Estimates for ideal, clean interfaces

{"compound": "Pt(001) on Ti2N(101)", "method": "ML-predicted r2SCAN+rVV10", "remark": "this method has passed no lab check, and failed one on pairs that react", "interfacial cleavage energy [J m⁻²]": 4.7}
{"compound": "Cu(001) on WSi2(110)", "method": "ML-predicted r2SCAN+rVV10", "remark": "this method has passed no lab check, and failed one on pairs that react", "interfacial cleavage energy [J m⁻²]": 3.4}
{"compound": "Ag(111) on polar orthorhombic hafnia-structured HfO2(110)", "method": "ML-predicted r2SCAN+rVV10", "remark": "this method failed a lab check: a work of adhesion's change between two substrates", "interfacial cleavage energy [J m⁻²]": 1}
{"compound": "I4/mcm W5Si3(110) on Pnma Sn2S3(001)", "method": "ML-predicted r2SCAN+rVV10", "remark": "this method failed a lab check: work of separation", "work of separation (WoS) [J m⁻²]": 2.3}
{"compound": "P-3m1 Sb2Te(0001) on Fm-3m BaS(100)", "method": "ML-predicted r2SCAN+rVV10", "remark": "this method failed a lab check: work of separation", "work of separation (WoS) [J m⁻²]": 0.3}
{"compound": "Ru(10-10) (P63/mmc)/RbAlF4(001) (P4/mbm) interface", "method": "ML-predicted r2SCAN+rVV10", "remark": "this method failed a lab check: work of separation", "work of separation (WoS) [J m⁻²]": 0.3}
{"compound": "PaAs2(001) (P4/nmm)/SrNbO3(010) (Pnma) interface", "method": "ML-predicted r2SCAN+rVV10", "work of separation (WoS) [J m⁻²]": 1.8}
{"compound": "Im-3m Li(110) on Fm-3m SrCl2(110)", "method": "ML-predicted r2SCAN+rVV10", "remark": "this method failed a lab check: work of separation", "work of separation (WoS) [J m⁻²]": 0.5}
{"compound": "Cu2HgSiSe4(010) (Pmn21)/YCuS2(001) (Pnma) interface", "method": "ML-predicted r2SCAN+rVV10", "work of separation (WoS) [J m⁻²]": 0.5}
{"compound": "YSi2(001) (I41/amd)/AgCu2PS4(010) (Pmn21) interface", "method": "ML-predicted r2SCAN+rVV10", "remark": "this method failed a lab check: work of separation", "work of separation (WoS) [J m⁻²]": 0.8}
{"compound": "Ag(111) on MgSiN2(100) (β-NaFeO2 structure)", "method": "ML-predicted r2SCAN+rVV10", "remark": "this method failed its lab check", "interfacial cleavage energy [J m⁻²]": 1.3}
{"compound": "Im-3m W(110) on Fm-3m Li3Sb(110)", "method": "ML-predicted r2SCAN+rVV10", "remark": "this method failed a lab check: work of separation", "work of separation (WoS) [J m⁻²]": 2.5}
{"compound": "Ti3AlN(111) (Pm-3m)/Pd2B(101) (Pnnm) interface", "method": "ML-predicted r2SCAN+rVV10", "work of separation (WoS) [J m⁻²]": 4.4}
{"compound": "Y2C3(100) (I-43d)/BaTe3(001) (P-421m) interface", "method": "ML-predicted r2SCAN+rVV10", "remark": "this method failed a lab check: work of separation", "work of separation (WoS) [J m⁻²]": 2.3}
{"compound": "Pb(100) (Fm-3m)/BaHBr(001) (P4/nmm) interface", "method": "ML-predicted r2SCAN+rVV10", "remark": "this method failed a lab check: work of separation", "work of separation (WoS) [J m⁻²]": 0.3}
{"compound": "Ag(001) on MgAl2O4(001)", "method": "ML-predicted r2SCAN+rVV10", "remark": "this method failed a lab check: a work of adhesion's change between two substrates", "interfacial cleavage energy [J m⁻²]": 0.7}
{"compound": "SrPd2(100) (Fd-3m)/LaRh(001) (Cmcm) interface", "method": "ML-predicted r2SCAN+rVV10", "work of separation (WoS) [J m⁻²]": 2.2}
{"compound": "Ga(010) on CoSi2(110)", "method": "ML-predicted r2SCAN+rVV10", "remark": "this method has passed no lab check, and failed one on pairs that react", "interfacial cleavage energy [J m⁻²]": 2.4}
{"compound": "TbZn(100) (Pm-3m)/CuAl2(110) (I4/mcm) interface", "method": "ML-predicted r2SCAN+rVV10", "work of separation (WoS) [J m⁻²]": 2.8}
{"compound": "Zr2Ni(101) (I4/mcm)/BaAl2Te4(100) (P4/nbm) interface", "method": "ML-predicted r2SCAN+rVV10", "remark": "this method failed a lab check: work of separation", "work of separation (WoS) [J m⁻²]": 1.9}
{"compound": "Pnma PtGe(001) on Fm-3m AgCl(100)", "method": "ML-predicted r2SCAN+rVV10", "remark": "this method failed a lab check: work of separation", "work of separation (WoS) [J m⁻²]": 1}
{"compound": "Cu3Al(001) (Pmmn)/SrO(100) (Fm-3m) interface", "method": "ML-predicted r2SCAN+rVV10", "remark": "this method failed a lab check: work of separation", "work of separation (WoS) [J m⁻²]": 0.9}
{"compound": "TaGe2(0001) (P6222)/TaNi3(001) (Pmmn) interface", "method": "ML-predicted r2SCAN+rVV10", "work of separation (WoS) [J m⁻²]": 4.3}
{"compound": "LiTl(110) (Pm-3m)/Ga2Se3(010) (Cc) interface", "method": "ML-predicted r2SCAN+rVV10", "remark": "this method failed a lab check: work of separation", "work of separation (WoS) [J m⁻²]": 1.1}
{"compound": "Im-3m Ta(110) on P63/mmc Sm(0001)", "method": "ML-predicted r2SCAN+rVV10", "work of separation (WoS) [J m⁻²]": 3.1}
{"compound": "Ca(110) (Fm-3m)/Sr3Sn2O7(100) (Cmcm) interface", "method": "ML-predicted r2SCAN+rVV10", "remark": "this method failed a lab check: work of separation", "work of separation (WoS) [J m⁻²]": 1.1}
{"compound": "ZnTe(110) (F-43m)/NaHF2(11-20) (R-3m) interface", "method": "ML-predicted r2SCAN+rVV10", "work of separation (WoS) [J m⁻²]": 0.3}
{"compound": "Pm-3n Mo3Si(100) on I4/m Ti4O5(001)", "method": "ML-predicted r2SCAN+rVV10", "work of separation (WoS) [J m⁻²]": 3.1}
{"compound": "P63/mcm Zr5Ge3(0001) on P-3m1 BaMg2Sb2(0001)", "method": "ML-predicted r2SCAN+rVV10", "remark": "this method failed a lab check: work of separation", "work of separation (WoS) [J m⁻²]": 2.3}
{"compound": "Nb3Si2(111) (P4/mbm)/Ti3Al(0001) (P63/mmc) interface", "method": "ML-predicted r2SCAN+rVV10", "work of separation (WoS) [J m⁻²]": 4}
{"compound": "TiAl(001) (P4/mmm)/SrCuAs(0001) (P63/mmc) interface", "method": "ML-predicted r2SCAN+rVV10", "remark": "this method failed a lab check: work of separation", "work of separation (WoS) [J m⁻²]": 1}
{"compound": "Ni3Si(110) (Pm-3m)/Sn(100) (I41/amd) interface", "method": "ML-predicted r2SCAN+rVV10", "work of separation (WoS) [J m⁻²]": 3.1}